Machine-learning estimates, not calculations

formula; symmetry; system; theory; remark; result
θ-Al2O3; -; nearest-neighbour pair of C on the O sublattice and the Si-on-Al substitution; ML-estimated HSE06; shallow levels aren't counted; +1/0 thermodynamic level (from VBM) 2.8 eV
CdTe; F-43m; Ta hopping via vacancies, zinc-blende, on Cd's site, paired with a vacancy of Cd, charge +1; estimated HSE06; -; energy barrier for diffusion (excluding formation) 1.64 eV
wurtzite AlN; -; nearest-neighbour pair of a vacancy on the N sublattice and a vacant N site; estimated HSE06; -; energy released by the reaction v_N(+2) + v_N(+3) → v_N–v_N(+5) -1.88 eV
wurtzite GaN; P63mc; Lu_Ga substitution beside substitutional C on the N sublattice; estimated HSE06; -; binding energy (attraction positive) for C_N(-1) + Lu_Ga(0) → C_N–Lu_Ga(-1) -0.42 eV
LaAlO3; R-3c; gold migration by the interstitial mechanism, rhombohedral, charge +2; surrogate r2SCAN; -; kinetic barrier to long-range diffusion 1.85 eV
InGaZnO4; P2/m; Li on In's site next to Sn on Zn's site, an ordered alloy; ML-estimated HSE06; -; defect-pair binding energy for Li_In(-2) + Sn_Zn(+2) → Li_In–Sn_Zn(0) 1.4 eV
diamond; -; interstitial Ni atom with Si on the C sublattice as its nearest neighbour; estimated HSE06; shallow levels aren't counted; ε(0/-1) − E_V 4.36 eV
SiC; -; Mg(Si) diffusing via V(Si) with charge 0, 4H; ML-predicted HSE06; -; rate-limiting migration barrier 5.26 eV
α-quartz SiO2; -; nearest-neighbour configuration of an interstitial Na atom and substitutional Li on the Si site; estimated HSE06; -; energy gain upon Li_Si(-2) + Na_i(+1) → Li_Si–Na_i(-1) 3.13 eV
monoclinic ZrO2; -; K at a Zr site paired with W in place of one Zr atom; ML-estimated HSE06; shallow levels aren't counted; transition level for +3/+2 relative to the VBM 0.52 eV
zinc-blende GaSb; -; substitutional Zn on the Ga site immediately neighbouring an interstitial Co atom; ML-predicted HSE06; -; binding energy for Zn_Ga(-1) + Co_i(+1) → Zn_Ga–Co_i(0) 0.36 eV
cubic BN; -; interstitial H next to interstitial K; ML-predicted HSE06; -; energy lowering upon pairing, H_i(-1) + K_i(+1) → H_i–K_i(0) 1.52 eV